Formula, Symmetry, Case, Theory, Remark, Result
Ti3HfPb4O12, I4mm, "vacancy-mediated O self-diffusion, ion charge: -2, path: the easiest", ML-r2SCAN on a learned potential's paths, -, migration barrier 0.65 eV
amorphous Si0.82Mg0.18OxNy (N/(N+O) = 0.5), -, -, ML-r2SCAN+rVV10, a learned potential made the glass, formation energy -1.96 eV/atom
Be4Pt5Ti, P4/mmm, "vacancy-mediated Be self-diffusion, path: the easiest", ML-r2SCAN on a learned potential's paths, -, migration barrier 1.68 eV
CoVThLi5Cl14, Ima2, "vacancy-mediated vanadium self-diffusion, ion charge: 1, path: the easiest", ML-r2SCAN+U+rVV10 on a learned potential's paths, -, migration barrier 1.42 eV
amorphous Co16Fe77Nb7, -, -, ML-r²SCAN, a learned potential made the glass, density 7.95 g/cm³
amorphous Na0.79Ga0.21O0.71, -, -, ML-r²SCAN, a learned potential made the glass, static dielectric constant 9.0
BAs, F-43m, H in an interstitial position, "an ML model of the study of a defect (r2SCAN+rVV10, against HSE06's band edges)", further charges may be stable, "defect's formation energy in mid-gap, under the growth that favours it 3.01 eV"
1L-WSSe (Se side down)/Ir (111), -, -, ML-r2SCAN+rVV10, -, unrelaxed work of separation 0.98 J/m²
WRh3/4H-SiC (0001) interface, -, -, ML-r2SCAN with HSE06 band edges, this method failed a lab check, electron barrier 1.83 eV
SiO1.71N0.19/Ga2AsP, -, -, ML-r2SCAN with hybrid band edges, a learned potential made the glass; this method failed a lab check, electron barrier 3.40 eV
GaBa3Br3F6, P63/m, -, ML-HSE, -, electronic permittivity 2.81
Mg3La2N4, C2/m, -, ML-r²SCAN, -, hole mass 1.16 m_e
amorphous SiO2/HfO2 gate stack with 10.9×10¹⁴ cations/cm² in its GeO_x dipole layer, -, -, ML-r²SCAN, a learned potential made the glass; this method failed a lab check; the HfO2 is largely crystalline, threshold shift -0.060 V
Ru2TiTaMg4O12, P21/c, (112) slab, ML-r²SCAN, -, surface energy 1.52 J/m2
Co (0001) on a Li2O (111) (antifluorite type) substrate, -, -, ML-r2SCAN+rVV10, this method failed a lab check, work of separation 0.66 J/m²
In6Hf21SrSb3N24O13, P4/nmm, -, ML-r²SCAN, -, predicted band gap 0.00 eV